At the ML-HSE06 level, triclinic Ca2Sc2(B2O5)(BO3)2 (P-1) shows a predicted energy band gap of 6.38 eV.
According to an ML model of an optimally tuned hybrid, orthorhombic calcium sulfate (Cmcm) has a predicted energy band gap of 10.33 eV.
At the ML-HSE06 level, trigonal triniobium octabromide (P-3m1) shows a predicted energy band gap of 1.02 eV.
At the ML-HSE06 level, monoclinic NaLiMn(AsO3)(PO4) (P2_1) shows a predicted energy band gap of 3.73 eV.
According to ML-HSE06, rhombohedral LaNdPt2O5 (R3) (remark: 4f levels left out) has a predicted energy band gap of 2.53 eV.
At the ML-DD-RSH-CAM level, monoclinic CaZr2CuN4O8 (P2_1/c) shows a predicted energy band gap of 4.47 eV.
At the ML-HSE06 level, orthorhombic RbCuBr3 (C222_1) shows a predicted energy band gap of 1.60 eV.
At the ML-HSE06 level, rhombohedral ZnHfF6 (R-3) shows a predicted energy band gap of 8.55 eV.
According to ML-DD-RSH-CAM with spin-orbit coupling, BiInTeO6 (P-31c) has a predicted energy band gap of 3.75 eV.
At the ML-HSE06 level, Hf4Zr3N (P63/m) shows a predicted energy band gap of 0.00 eV.
According to ML-HSE06, orthorhombic RbLiHfS3 (Cmcm) has a predicted energy band gap of 2.53 eV.
At the ML-DD-r²SCANH level, ErTaO4 (I41/a) (remark: 4f levels left out) shows a predicted energy band gap of 7.13 eV.
According to ML-HSE06, cubic BeAl2Se4 (Fd-3m) has a predicted energy band gap of 2.35 eV.
According to ML-HSE06, tetragonal Hf3Pd4Bi4 (I-42m) has a predicted energy band gap of 0.39 eV.
According to ML-HSE06, tetragonal Al2GeTe (I-42d) has a predicted energy band gap of 1.61 eV.
According to ML-GW (G0W0@r²SCAN), triclinic U3Al6Ge2Te12Pb (P-1) has a predicted energy band gap of 0.85 eV.